Properties predicted by machine learning for materials that may not exist.

[ML-r²SCAN] NbGe2 on top of SiGe(110): γ_int = 1.16 J/m^2
[ML-r²SCAN] Pd2CuCo5Ga18Hf10 (space group I41md): estimated energy gap = 0.00 eV
[ML-r²SCAN] intermetallic MgHf2Cu6 (space group P6/mmm): ω_p = 4.85 eV
[ML-r²SCAN+rVV10] CuPd(110) on SiO2(101) (α-cristobalite structure) (remark: this method failed a lab check): interfacial cleavage energy = 0.37 J/m^2
[ML-r²SCANh] Zn2SiS2N4 (space group Cmcm) (remark: without LO-TO splitting): maximum zone-center phonon frequency (no LO-TO splitting) = 1282 cm⁻¹
[ML-GGA-PBEsol] FeZn4AlHf6La6 (space group Cm): K_0 = 65 GPa
[ML-PBEsol+U] lithium manganese iron oxide LiMnFeO4 (space group Imma): total (electronic + ionic) dielectric constant = 15.4
[ML-HSE] V4AsPd8S13 (space group I-4): estimated energy gap = 0.00 eV